Source of all values: a machine-learned model estimating the named method's output, not calculations or measurements. Some random noise has been added.

This section concerns a complex of Ga on the Si sublattice and a vacant Hf site at nearest-neighbour separation in hafnon, HfSiO4, whose pair binding strength (energy by which the neutral pair lies below its separate neutral constituents) in ML-HSE06 is 0.2 eV.
In the ML-HSE06 description of O at an interstitial site added to the vacancy-dopant cluster N4V in germanium (remark: all defects neutral), the binding energy of the added interstitial is 1.3 eV.
System: Ti5Si3 on Ge(001) with Zn substituting for Ge at the interface (remark: an idealized interface); functional: ML-r2SCAN; bulk-to-interface segregation energy: about -0.7 eV.
Here the solute segregation energy (energy with the dopant at its preferred interface site less that with it in the semiconductor) for Be on a host lattice site at the buried interface of HfH2-covered Si(001) (remark: an idealized interface) is given by ML-r2SCAN as -2.00 eV.
Entry for Ga on a host lattice site where YRh2 (relaxed from COD 1537870) meets SiGe(001) (remark: an idealized interface): ML-r2SCAN segregation energy = -0.5 eV.
Based on ML-HSE06, the defect-defect binding energy for a defect pair in SnO (P4/nmm) with Ti at a site normally held by Sn next to an interstitial Al atom (remark: all defects neutral) is estimated at 0.55 eV.
Based on ML-r2SCAN+rVV10, the relaxed work of separation for the Sc(0001)/B-ended HfB2(0001) (aluminium diboride structure) boundary decorated with B at a coverage of 1 ML (remark: this method has passed no lab check, and failed one on pairs that react) is estimated at about 4.5 J/m2.
Turning to a complex of Ti occupying one Hf site and Ca at a site normally held by Hf at nearest-neighbour separation in monoclinic HfO2, the ML-HSE06 pair binding strength (energy by which the neutral pair lies below its separate neutral constituents) amounts to 1.2 eV.
We consider a single Fe interstitial as a nearest neighbour of one Fe atom in an interstitial position in BAs (F-43m), for which the ML-HSE06 neutral complex binding energy is about 1.1 eV.
The interstitial binding energy (relative to the existing neutral cluster and a distant neutral interstitial, positive if bound) that ML-HSE06 assigns to S at an interstitial site added to the Bi3V complex in germanium is 0.99 eV.
Within ML-r2SCAN, the interfacial segregation energy (energy at the preferred interface site, taking the semiconductor interior as zero) for the Zn interstitial at the buried interface of NiGe-covered Si(001) (remark: an idealized interface) comes to -1.75 eV.
Going by ML-HSE06, the trap binding energy (last interstitial only, all species neutral, positive if trapped) for the complex formed when the Cr interstitial joins the vacancy-centred In3V cluster in Si (Fd-3m) should be 1.4 eV.
At the ML-HSE06 level, the neutral-pair binding energy for an interstitial Al atom paired with an interstitial Li atom at nearest-neighbour distance in rutile GeO2 is 0.5 eV.
Within ML-r2SCAN, the best-site segregation energy (interface minus semiconductor interior) for interstitial Al at the interface of Ta2Si on SiGe(001) (remark: an idealized interface) comes to about -2.5 eV.
With ML-HSE06, the pair stabilization energy (energy saved by combining two neutral defects into a neutral complex) for Si (Fd-3m) containing Cu at an interstitial site and substitutional Mo on the Si site as nearest neighbours is about 1.73 eV.
Next is the Tl(0001)/SnO2-ended cubic perovskite-type BaSnO3(001) interface after the addition of H at 1 monolayer coverage (remark: this method failed a lab check: a work of adhesion's change between two substrates), where ML-r2SCAN+rVV10 puts the film-substrate work of separation (including relaxation, with the impurity remaining on the surface where it is more stable) at about 0.52 J/m2.
ML-HSE06 predicts the binding energy (neutral pair relative to its separate neutral parts, positive if bound) for an extra Sc atom between lattice sites adjacent to the Ru interstitial in monoclinic ZrO2 to be 0.9 eV.
The ML-r2SCAN prediction for the bulk-to-interface transfer energy (dopant energy at the best interface site minus that in the semiconductor) of P substituting for Si at the buried interface of CuGa2-covered Si(111) (remark: an idealized interface) is -0.71 eV.
